Estimates for ideal, clean interfaces

ML-r2SCAN+rVV10 predicts that lead(110) on top of lutetium titanate (110) (remark: this method failed a lab check: work of separation) has an ideal work of separation of 0.6 J/m^2. ML-r2SCAN+rVV10 predicts that P63/mmc MgMoN2(0001) on F-43m BN(111)B has an ideal work of separation of 3.1 J/m^2. ML-r2SCAN+rVV10 predicts that titanium disilicide (010) (Cmcm) on top of NiSi3P4(100) (remark: this method failed a lab check: work of separation) has an ideal work of separation of 2.3 J/m^2. ML-r2SCAN+rVV10 predicts that tantalum nitride (10-10) (P-6m2) on top of scandium monogermanide (010) has an ideal work of separation of 2 J/m^2. ML-r2SCAN+rVV10 predicts that TiRu(100) on top of hafnium tritelluride (001) has an ideal work of separation of 2.3 J/m^2. ML-r2SCAN+rVV10 gives dihafnium sulfide (10-12) on top of dinickel germanide (100) an ideal work of separation of 3.7 J/m^2. ML-r2SCAN+rVV10 gives P21/m NbSe3(001) on Fdd2 TiP2S6(110) (remark: this method failed a lab check: work of separation) an ideal work of separation of 0.3 J/m^2. ML-r2SCAN+rVV10 predicts that P-3m1 SrZn2P2(0001) on P63mc CdS(10-10) has an ideal work of separation of 0.9 J/m^2. ML-r2SCAN+rVV10 predicts that tantalum triselenide (001) on top of AlInAs2(112) [zincblende (110)] (remark: this method failed a lab check: work of separation) has an ideal work of separation of 0.4 J/m^2. ML-r2SCAN+rVV10 predicts that hafnium(0001) on top of IrGe(001) has an ideal work of separation of 4.4 J/m^2. ML-r2SCAN+rVV10 predicts that dititanium oxide (10-10) on top of LaPd3(100) has an ideal work of separation of 4.6 J/m^2. ML-r2SCAN+rVV10 gives Nb4AlC3(0001) on top of Pd5B2(100) an ideal work of separation of 4 J/m^2. ML-r2SCAN+rVV10 predicts that rhenium(0001) on top of titanium dioxide (100) (P42/mnm) (remark: this method failed a lab check: work of separation) has an ideal work of separation of 1.5 J/m^2. ML-r2SCAN+rVV10 gives I4/mmm TiAl3(001) on F-43m InAs(100) (remark: this method failed a lab check: work of separation) an ideal work of separation of 2.5 J/m^2. ML-r2SCAN+rVV10 predicts that ruthenium aluminide (100) on top of gold(100) has an ideal work of separation of 4.2 J/m^2. ML-r2SCAN+rVV10 predicts that ZrRh3(100) on top of tetragonal yttrium disilicide (101) has an ideal work of separation of 5 J/m^2. ML-r2SCAN+rVV10 predicts that P4132 Nb3Al2C(100) on P63/mmc VP(10-10) has an ideal work of separation of 3 J/m^2. ML-r2SCAN+rVV10 gives B13C2(0001) on top of Ba5Nb4O15(0001) (remark: this method failed a lab check: work of separation) an ideal work of separation of 3.2 J/m^2. ML-r2SCAN+rVV10 gives Pm-3m TiRe(111) on Pm-3m HoMg(100) an ideal work of separation of 3.6 J/m^2. ML-r2SCAN+rVV10 predicts that CaTi2O4(021) on top of molybdenum(110) has an ideal work of separation of 3.7 J/m^2. ML-r2SCAN+rVV10 predicts that Pd7Se2(10-1) on top of strontium polonide (100) (remark: this method failed a lab check: work of separation) has an ideal work of separation of 1.2 J/m^2. ML-r2SCAN+rVV10 predicts that CaAgAs(10-10) on top of strontium chloride (111) has an ideal work of separation of 0.6 J/m^2. ML-r2SCAN+rVV10 gives YCuO2(11-20) on top of SrN6(001) an ideal work of separation of 1 J/m^2. ML-r2SCAN+rVV10 gives aluminum(100) on top of lanthanum indate (110) (remark: this method failed a lab check: work of separation) an ideal work of separation of 1.7 J/m^2. ML-r2SCAN+rVV10 predicts that Pmmn RuB2(100) on R-3m GaGeTe(0001) (remark: this method failed a lab check: work of separation) has an ideal work of separation of 0.7 J/m^2. ML-r2SCAN+rVV10 gives Ru2B3(10-10) on top of phosphorus(010) (remark: this method failed a lab check: work of separation) an ideal work of separation of 1.5 J/m^2. ML-r2SCAN+rVV10 predicts that hexagonal cadmium sulfide (11-20) on top of beryllium telluride (110) has an ideal work of separation of 0.4 J/m^2. ML-r2SCAN+rVV10 gives Pd3Sn(111) on top of protactinium(110) an ideal work of separation of 3.7 J/m^2. ML-r2SCAN+rVV10 predicts that Fm-3m InTe(100) on I4/mmm Ba2ZrO4(001) (remark: this method failed a lab check: work of separation) has an ideal work of separation of 0.7 J/m^2. ML-r2SCAN+rVV10 gives P63/mmc Re(0001) on Fm-3m Na2S(111) (remark: this method failed a lab check: work of separation) an ideal work of separation of 0.6 J/m^2. ML-r2SCAN+rVV10 gives Nb4O5(101) on top of niobium monoxide (100) an ideal work of separation of 2.9 J/m^2. ML-r2SCAN+rVV10 predicts that LaRh(010) on top of ceria(111) (remark: this method failed a lab check: work of separation) has an ideal work of separation of 1.6 J/m^2.